ML estimates for real and hypothetical materials (not first-principles results)

ML-r2SCAN meta-GGA gives Sr3Pt8Au (R3m) a 550 nm reflectance of 57.3 %.

ML-r2SCAN meta-GGA gives orthorhombic HfGeGa$_{4}$ (No. 63) a 550 nm reflectance of 67.3 %.

ML-r2SCAN meta-GGA predicts that orthorhombic YRh$_{2}$B$_{3}$ (No. 63) has a 550 nm reflectance of 49.5 %.

ML-r2SCAN meta-GGA gives orthorhombic ScPd$_{2}$Ge (No. 63) a 550 nm reflectance of 49.4 %.

ML-r2SCAN meta-GGA predicts that La2Zr3Ge (P-6m2) has a 550 nm reflectance of 59.8 %.

ML-r2SCAN meta-GGA predicts that SrNi2Rh (R3m) has a 550 nm reflectance of 55.7 %.

ML-r2SCAN meta-GGA gives rhombohedral Sc$_{2}$GeTe (No. 166) a 550 nm reflectance of 40.9 %.

ML-r2SCAN meta-GGA predicts that monoclinic Mg$_{2}$Ag$_{21}$B$_{12}$ (No. 12) has a 550 nm reflectance of 58.9 %.

ML-r2SCAN meta-GGA gives triclinic Sc$_{6}$Mn$_{8}$Al$_{3}$Zn$_{4}$Ga (No. 1) a 550 nm reflectance of 53.4 %.

ML-r2SCAN meta-GGA gives La2PaRh2 (No. 127) a 550 nm reflectance of 57.2 %.

ML-r2SCAN meta-GGA predicts that tetragonal Nb$_{5}$P$_{4}$ (No. 87) has a 550 nm reflectance of 50.8 %.

ML-r2SCAN meta-GGA gives tetragonal In$_{3}$VIr$_{4}$ (No. 123) a 550 nm reflectance of 56.0 %.

ML-r2SCAN meta-GGA predicts that tetragonal Sc$_{2}$Pd$_{5}$Bi$_{3}$ (No. 122) has a 550 nm reflectance of 50.9 %.

ML-r2SCAN+rVV10 gives PtSnBi (R-3m) a 550 nm reflectance of 60.1 %.

ML-r2SCAN meta-GGA gives hexagonal Sr$_{5}$ZnIn$_{3}$ (No. 193) a 550 nm reflectance of 56.9 %.

ML-r2SCAN meta-GGA predicts that InMnSY2 (No. 123) has a 550 nm reflectance of 46.5 %.

ML-r2SCAN meta-GGA predicts that hexagonal CoAu$_{3}$ (No. 194) has a 550 nm reflectance of 63.4 %.

ML-r2SCAN meta-GGA gives trigonal Ag$_{4}$HgIn$_{7}$ (No. 164) a 550 nm reflectance of 82.1 %.

ML-r2SCAN meta-GGA gives tetragonal BiPdAu$_{2}$ (No. 119) a 550 nm reflectance of 59.9 %.

ML-r2SCAN meta-GGA gives monoclinic LiTa$_{6}$Nb$_{3}$Os$_{4}$W$_{3}$ (No. 8) a 550 nm reflectance of 57.6 %.

ML-r2SCAN meta-GGA predicts that orthorhombic Ba$_{2}$Cu$_{2}$Ga (No. 71) has a 550 nm reflectance of 53.5 %.

ML-r2SCAN meta-GGA gives ScUIn2 (C2/m) a 550 nm reflectance of 54.1 %.

ML-r2SCAN meta-GGA gives tetragonal Ca$_{2}$NiBSi$_{2}$ (No. 115) a 550 nm reflectance of 42.7 %.

ML-r2SCAN meta-GGA predicts that hexagonal Ti$_{5}$MoGa$_{3}$ (No. 193) has a 550 nm reflectance of 54.8 %.

ML-r2SCAN meta-GGA predicts that orthorhombic Ba$_{4}$Zn$_{3}$Ga (No. 25) has a 550 nm reflectance of 48.2 %.

ML-r2SCAN meta-GGA predicts that hexagonal Sc$_{3}$Pd$_{2}$CuAl$_{3}$ (No. 189) has a 550 nm reflectance of 58.4 %.

ML-r2SCAN meta-GGA predicts that rhombohedral Sc$_{4}$TiTa$_{3}$N$_{8}$ (No. 166) has a 550 nm reflectance of 76.1 %.

ML-r2SCAN meta-GGA gives monoclinic ZrCo$_{3}$Cu$_{9}$ (No. 12) a 550 nm reflectance of 60.3 %.

ML-r2SCAN meta-GGA predicts that Sc2CoCu2 (I4/mmm) has a 550 nm reflectance of 45.8 %.

ML-r2SCAN meta-GGA predicts that cubic GdMgZn$_{4}$ (No. 216) has a 550 nm reflectance of 69.3 %.

ML-r2SCAN meta-GGA predicts that tetragonal CaRhAgAs (No. 139) has a 550 nm reflectance of 46.3 %.

ML-r2SCAN meta-GGA gives orthorhombic BaMgPdGa$_{2}$ (No. 44) a 550 nm reflectance of 60.1 %.